Estimated by a model fitted to DFT

* film of rhombohedral CdCl2 (0001) on trigonal AgScSe2 (10-10): ML-estimated r2SCAN+rVV10 work of separation 0.2 J/m^2